# Predictions of a model fitted to DFT for real and hypothetical materials (not first-principles results)

ML-DFT (r2SCAN) run on Ca6Fe2Sn (Immm) finished: density of states at the Fermi energy = 0.514 per eV per atom
ML-DFT (r2SCAN) run on Hf2Co2SnB (Immm) finished: density of states at the Fermi energy = 0.528 per eV per atom
ML-DFT (r2SCAN) run on Ti6TaIn (R-3m) finished: density of states at the Fermi energy = 0.91 per eV per atom
ML-DFT (r2SCAN) run on Y4C2S (R-3m) finished: density of states at the Fermi energy = 0.313 per eV per atom